ZnGa2TiO6 [Imm2] by ML-r2SCANh → electronic permittivity 4.12
HfSrSi2O7 [C2, No. 5] by ML-DFT-HSE06 → electronic permittivity 2.99
ZnPdTeO6 [P-31c, No. 163] by ML-r2SCAN+U and HSE06 → electronic permittivity 5.25
CrPSeO3 [C2/m, No. 12] by ML-DFT-HSE06 → electronic permittivity 4.03
SrZnSb [C2/m] by ML-DFT-r2SCAN → electronic permittivity 12.8
Ca2ZnP2 [Cmc21] by ML-DFT-r2SCAN → electronic permittivity 8.3
Ag4MnGe2S7 [Cc, No. 9] by ML-DFT-r2SCAN → electronic permittivity by r2SCAN 6.70
Ba5SnS6 [C2/m, No. 12] by ML-DFT-r2SCAN → electronic permittivity 5.29
Ho3As10P5 [P1, No. 1] by ML-DFT-r2SCAN → electronic permittivity by r2SCAN 14.8
KTeO2H [P2_1/m, No. 11] by ML-DFT-HSE06 → electronic permittivity 3.08
Na2BeF4 [Cmcm, No. 63] by ML-HSE06, on the structure from r2SCAN → electronic permittivity in HSE06 1.86
GaLaF4 [Pnma] by ML-DFT-HSE06 → electronic permittivity 3.11
Al4HfO8 [C2/m, No. 12] by ML-DFT-HSE06 → electronic permittivity 3.02
SiGe2Bi2O9 [P-1, No. 2] by ML-DFT-r2SCAN → electronic permittivity 3.97
Cs2PbMgTe4 [I-42m, No. 121] by ML-HSE06, on the structure from r2SCAN+rVV10 → electronic permittivity in HSE06 6.62
Ti3Sn7O20 [Cmmm] by ML-DFT-HSE06 → electronic permittivity 4.42
Li10O7 [P-1, No. 2] by ML-DFT-r2SCAN → electronic permittivity by r2SCAN 2.77
BeZnIn4Ge2N8 [P1, No. 1] by ML-r2SCANh → electronic permittivity 5.94
Zn4OF6 [P4_2/nmc, No. 137] by ML-DFT-r2SCAN → electronic permittivity 2.73
Cs2TiP4O13 [P-1, No. 2] by ML-DFT-HSE06 → electronic permittivity 2.56
K2BeBr4 [Pnma, No. 62] by ML-DFT-HSE06 → electronic permittivity 2.70
AlVCd4Se5S3 [P-1] by ML-r2SCAN and r2SCAN+rVV10 → electronic permittivity 6.48
Cu3WO5 [P2_1, No. 4] by ML-DFT-HSE06 → electronic permittivity 5.99
CsVF6 [R-3, No. 148] by ML-DFT-r2SCAN → electronic permittivity 2.37
Ba(NH3)(BH4)2 [Pnma, No. 62] by ML-DFT-HSE06 → electronic permittivity 2.52
Mg2Ga4GeN6 [P3m1] by ML-DFT-r2SCAN → electronic permittivity by r2SCAN 6.21
Li5MgZnAs3 [P3m1, No. 156] by ML-DFT-r2SCAN → electronic permittivity by r2SCAN 8.02
Sr3TeO6 [P21/c] by ML-DFT-HSE06 → electronic permittivity 3.28
Na2PuGa3Se5S [Cc, No. 9] by ML-DFT-r2SCAN → electronic permittivity by r2SCAN 5.94
MgSi2 [P4_32_12, No. 96] by ML-DFT-HSE06 → electronic permittivity 14.2
Al6AgAs2O15 [C2/m] by ML-DFT-r2SCAN → electronic permittivity 4.18
RbPrCdTeSe2 [P1, No. 1] by ML-r2SCAN and r2SCAN+rVV10 → electronic permittivity 5.61